Surrogate-model predictions for materials that may not exist (not first-principles results):

Within ML-r2SCAN, LaNi<sub>2</sub>Pd<sub>2</sub>RuAu (space group Pnma, #62) is found to have an electron-phonon resistivity at 300 K of 35.0 μΩ-cm.
RePt<sub>3</sub> (space group R-3m, #166) was studied in ML-PBEsol + spin-orbit coupling, where its electron-phonon resistivity at 300 K equals 25.2 μΩ-cm.
Within ML-PBEsol + spin-orbit coupling, AgTe2 (space group Pa-3) is found to have an electron-phonon resistivity at 300 K of 67 μΩ-cm.
BaSrFe2Co2Si4 (space group Cmmm) was studied in ML-r2SCAN, where its electron-phonon resistivity at 300 K equals 34.2 μΩ-cm.
ScGaO<sub>2</sub> (space group P2<sub>1</sub>/c, #14) was studied in ML-r2SCAN, where its electron-phonon resistivity at 300 K equals 29.5 μΩ-cm.
Within ML-PBEsol, Ba<sub>5</sub>Mg<sub>2</sub>Al<sub>11</sub>In<sub>4</sub> (space group P4mm, #99) is found to have an electron-phonon resistivity at 300 K of 38.0 μΩ-cm.
BaCu<sub>2</sub>SnGe (space group Pmmm, #47) was studied in ML-r2SCAN, where its electron-phonon resistivity at 300 K equals 21.1 μΩ-cm.
La<sub>5</sub>Co<sub>2</sub>Zn (space group P4/nmm, #129) was studied in ML-r2SCAN, where its electron-phonon resistivity at 300 K equals 150 μΩ-cm.